Output of a DFT surrogate (not first-principles results)

ML-HSE06 + spin-orbit coupling gives GaAs0.875P0.125/GaAs0.1875P0.8125 on GaP(110) (remark: this method failed a lab check) an electron barrier from the first layer into the second of 0.19 eV.

ML-HSE06 + spin-orbit coupling predicts that the Mg<sub>0.3125</sub>Zn<sub>0.6875</sub>O/In<sub>0.125</sub>Ga<sub>0.875</sub>N heterojunction grown on ZnO(0001) (remark: this method failed a lab check) has an electron barrier from the first layer into the second of -0.46 eV.